Sr₄SiPtO₈ (space group R3̄c) by ML-hybrid DFT (HSE06) -> electronic permittivity 3.8
Dy3MgAu (space group Cmcm), (010) surface by ML-DFT (r2SCAN) -> work function 3.2 eV
Li₂GaBTe₂S₂ (space group I4̄), B-site Si by ML-r²SCAN with HSE06 band edges (remark: further charges may be stable) -> transition level above valence band (0/-1) 2.2 eV
Mg₂GaGeNO₄ (space group P3) by ML-hybrid DFT (HSE06) -> electronic permittivity 3.2
BeTaBO₅ (space group P2₁/c) by ML-DFT (r2SCAN) -> predicted band gap 4.0 eV
BiTe8Mo3Ir (space group C2/m) by ML-r²SCAN+rVV10 -> formation energy -0.2 eV per atom
K₂SnCl₆(110) (Fm3̄m)/BaTiO₃(110) (P4mm) heterojunction, coincidence cell 2 by ML-r²SCAN+rVV10 with HSE06 band edges -> valence offset (film less substrate) -1.7 eV
amorphous aluminum zirconium magnesium silicon oxynitride (Zr/(Al+Zr+Mg+Si) = 0.29, Mg/(Al+Zr+Mg+Si) = 0.19, Si/(Al+Zr+Mg+Si) = 0.14, N/(N+O) = 0.5) by ML-DFT (r2SCAN) (remark: a learned potential made the glass) -> static dielectric constant 15
YMnBi₂ (space group P3̄m1) by ML-DFT (r2SCAN) -> plasma frequency 3.2 eV
Si0.46875Ge0.53125/AlP0.5625Sb0.4375 on GaAs(110) by ML-HSE06 + SOC (remark: this method failed a lab check) -> hole barrier from the first layer into the second 0.3 eV
LiLu₂CuS₄ (space group P6₃/mmc) by ML-DFT (r2SCAN) -> shear modulus 32 GPa
Ni3Si (space group Pm-3m), neutral Ni vacancy, Ni-rich by ML-DFT (r2SCAN) -> formation energy 1.5 eV